Rough figures, taken from calculations and perturbed at random.

In the case of a magnesium dopant on a titanium site (Mg(Ti)) in rutile TiO2 (remark: sensitive to the host's soft mode), the metastable (0/-1) charge transition level below the CBM from approximate HSE06 is 3.46 eV.
According to approximate dielectric-dependent hybrid+SOC, the band offset CBM(YInO3) − CBM(K0.5Ag0.5Ta0.5Sb0.5O3) for the interface of K0.5Ag0.5Ta0.5Sb0.5O3 with YInO3 on a (001) YInO3 substrate (remark: this method failed a lab check: barrier for electrons) equals about 0.31 eV.
In approximate r²SCAN, the unrelaxed work of adhesion associated with Al2O3 with a crystalline TiZrC2 overlayer, with 4.5 O/nm² at the interface (remark: a learned potential made the glass) is about 3.1 J/m2.
When the germanium-carbon pair (Ge(Si)–C(Si)) in 4H-SiC is treated with approximate HSE06, the binding energy ((C(Si)-Ge(Si))⁰ from C(Si)⁰ + Ge(Si)⁰, positive = bound) is 0.1 eV.
This section concerns Cm ScAl3N4(010) [wurtzite (11-20)] on P-3m1 Tm2O2S(0001) (remark: 4f levels left out), whose band offset VBM(ScAl3N4) − VBM(Tm2O2S) in approximate r2SCAN+rVV10 with HSE06 band edges is -0.02 eV.
Approximate r²SCAN | interstitial argon (Ar(i)) diffusion in Si (net charge 0) | E_m (3D) | about 1.28 eV
The entry for the scandium-calcium pair (Sc(Al)–Ca(Al)) in AlN records the approximate HSE06 binding energy (neutral defects, positive = bound) as about 0.42 eV.
This section concerns the magnesium-boron pair (Mg(B)–B(N)) in h-BN (remark: B_N–Mg_B(-3) has rearranged away from the named sites; B_N–Mg_B(-3) may not be converged), whose (-1/-3) charge transition level above the VBM in approximate HSE06 is 4.9 eV.
For the Si0.75Ge0.25/Si(001) heterojunction with Zn on an interfacial Ge or Si site (1.69×10¹⁴ per cm²) (remark: the alloy is an ordered stand-in), the energy for Si-site substitution in the second Si0.75Ge0.25 atomic layer with respect to the main interfacial site at the approximate r²SCAN level of theory is 0.0 eV.
